Rough figures, taken from calculations and perturbed at random.

For a Σ = 19 (116) rhodium grain boundary decorated with H in both interstitial void 1 and the spacious substitutional site, S in interstitial void 3 and P in the compressed substitutional site, the segregation energy per defect expected from approximate r²SCAN is about -0.3 eV.
In the approximate r²SCAN description of the F_O–Sr_Hf center in ferroelectric orthorhombic HfO2, the lowest energy found relative to the nearest pair (charge -1, 4.8 Å apart) is 0.45 eV.
In the approximate r²SCAN description of Mg_Hf in ferroelectric orthorhombic HfO2, the metastable transition level above valence band (-1/-2) is about 0.3 eV.
With the approximate r2SCAN with HSE06 band edges functional, the electron barrier for Sc3Si5 on top of Si (110), with segregated Ag (remark: this method failed its lab check) works out to -0.04 eV.
In the case of the Ge_Al–Mg_Al center in 2H-AlN, the lowest energy found relative to the nearest pair (charge 0, 4.37 Å apart) from approximate r²SCAN is 0.1 eV.
Q: What is the approximate r²SCAN segregation energy (from the interior of Si) for In in place of Ge or Si at the interface of Ge on Si(110) (1.59×10¹⁴ per cm²)? A: -0.35 eV.
Property: hole barrier from the lower sheet into the upper; system: phosphorene on MgPSe3 (remark: this method failed a lab check: barrier for holes); approximate r2SCAN+rVV10 with HSE06 band edges value: -1.29 eV.
Approximate r²SCAN puts the conduction band offset (GaAs less Ge) for the interface of GaAs on Ge(110) at about 0.16 eV.
With exchange and correlation described by approximate r2SCAN+rVV10, the work of separation for a GeS2 (001)/YF3 (101) stack is 0.3 J/m².
Approximate r²SCAN predicts the activation energy of diffusion for Sn migration by the vacancy mechanism in Pt (Fm-3m, fcc, on Pt's site, paired with a vacancy of Pt) to be 1.71 eV.
At the approximate r²SCAN level, the migration barrier (within the (0 0 1) plane) for diffusion of interstitial O in hexagonal CSi (P63mc, #186, 4H, q = 0) is 3.11 eV.
Evaluating the binding energy (positive if they attract) (Ga_Sb(-2) + H_i(+1) → Ga_Sb–H_i(-1)) for the Ga_Sb–H_i center in zinc-blende GaSb with approximate HSE06 gives 0.74 eV.
Approximate r²SCAN | the Si0.75Ge0.25/Si(001) heterostructure with an interfacial Ge or Si atom replaced by C (0.42·10¹⁴ at./cm²) (remark: the alloy is an ordered stand-in) | shift of the band offsets (Si0.75Ge0.25 less Si) | -0.01 eV
Approximate HSE06 | Mg on Ti's site next to Y on Ti's site in anatase TiO2 (I41/amd) | metastable transition level below conduction band (-2/-3) | 2.6 eV
